Estimated by a model fitted to DFT

Calculations on an oxygen atom at an interstitial site beside lithium replacing an aluminum atom in α-Al2O3 with estimated HSE06 yield a binding energy (positive if they attract) (Li_Al(0) + O_i(+1) → Li_Al–O_i(+1)) of 1.85 eV.
Calculations on an Al_Hf substitution paired with Mn on the Hf site in Hf0.5Zr0.5O2 in hafnia's polar orthorhombic form, with Hf and Zr in alternate (001) planes with ML-HSE06 yield a complex binding energy for total charge -2 of 0.07 eV.
Calculations on the Br_O substitutional defect in the first coordination shell of Sr substituting for Hf in monoclinic HfO2 with estimated HSE06 (remark: shallow levels aren't counted) yield a +1/-1 ionization level above the VBM of 1.41 eV.
Calculations on Ti replacing Si neighboring vanadium replacing Si in 4H-silicon carbide with ML-HSE06 hybrid DFT yield a pair binding energy (neutral pair from neutral constituents, positive if bound) of 0.21 eV.
Calculations on Ta on the Al site beside Li on the Al site in wurtzite AlN (space group P63mc) with surrogate HSE06 (remark: shallow levels aren't counted) yield a -1/-2 thermodynamic level (from VBM) of 5.42 eV.
With surrogate r2SCAN, we obtain for Ni atom at an interstitial site in charge state 0 in ZnO (space group P63mc) (wurtzite) an energy barrier for diffusion (excluding formation) of 0.72 eV.
With surrogate HSE06, we obtain for molybdenum at a gallium site paired with a tellurium atom occupying an arsenic site in zinc-blende GaAs a binding energy associated with Mo_Ga(0) + Te_As(+1) → Mo_Ga–Te_As(+1) of 0.26 eV.
With surrogate HSE06, we obtain for the first-neighbour pair formed by Na at a site normally held by Si and the B-on-Si substitution in Si2N2O (space group Cmc21) a binding energy when E_F lies at the valence band's top of 1.29 eV.
Calculations on the Hf_Mg-Re_Mg complex in rock-salt MgO with surrogate HSE06 yield a defect-pair binding energy for Hf_Mg(0) + Re_Mg(-1) + e⁻ → Hf_Mg–Re_Mg(-2) of 1.13 eV.
With ML-estimated HSE06, we obtain for the Au interstitial in the +1 charge state in Ge (space group Fd-3m) (diamond-cubic) a migration barrier of 0.18 eV.
Calculations on a complex of an extra, interstitial N atom and an extra, interstitial N atom in diamond with ML-estimated HSE06 yield a binding energy of the neutral pair of 4.15 eV.
Calculations on Re(Ga) diffusing via V(Ga) carrying total charge +1 in Ga2O3 (space group C2/m) (β-phase) with estimated r2SCAN yield a migration barrier of 2.97 eV.
Calculations on As_int carrying total charge +3 in anatase TiO2 with surrogate r2SCAN yield a kinetic barrier to long-range diffusion of 1.44 eV.
Calculations on Ga replacing a Si atom paired with a Cl atom at an interstitial site in silicon with ML-predicted HSE06 yield a binding energy with the Fermi level at the valence band's top of 0.76 eV.
Calculations on a single As atom replacing N with a single Cl interstitial as its nearest neighbour in wurtzite GaN with ML-HSE06 (remark: shallow levels aren't counted) yield a transition level above valence band (+1/0) of 2.44 eV.
Calculations on the nearest-neighbour pair of P at a site normally held by In and one La atom in place of a host Ga atom in crystalline InGaZnO4, with Ga and Zn ordered in rows with ML-HSE06 yield a binding energy (attraction positive) for La_Ga(0) + P_In(0) → La_Ga–P_In(0) of 0.52 eV.
With surrogate HSE06, we obtain for the nearest-neighbour configuration of the Fe-on-In substitution and B at a site normally held by In in zinc-blende InP (remark: shallow levels aren't counted) a 0/-1 level, VBM-referenced of 0.74 eV.
With surrogate HSE06, we obtain for Sn occupying one Si site and Ti occupying one Si site side by side in beta-Si3N4 a binding energy of the -2 complex of 0.45 eV.
With estimated HSE06, we obtain for the S_O-Te_O complex in α-quartz GeO2 a defect-pair binding energy for S_O(0) + Te_O(+1) → S_O–Te_O(+1) of 0.89 eV.
Calculations on Ta on interstitial sites in the +2 charge state in rutile SnO2 with ML-r2SCAN yield a migration energy of 1.2 eV.
With ML-estimated r2SCAN, we obtain for Ru migration by the interstitial mechanism in BN (space group F-43m) (zinc-blende, charge +1) an energy barrier for diffusion (excluding formation) of 1.85 eV.
Calculations on a single In atom replacing Zn next to Al on the Zn sublattice in zinc-blende ZnTe with ML-estimated HSE06 yield a binding energy for all-neutral constituents of -0.22 eV.
Calculations on the Al interstitial in the -1 charge state in ZrO2 (monoclinic) with surrogate HSE06 yield a migration barrier of 2.11 eV.
Calculations on Ti on Si's site next to interstitial Zr in ZrSiO4 (space group I41/amd) with ML-predicted HSE06 yield a Fermi-level-dependent binding energy at the valence band's top of 0.63 eV.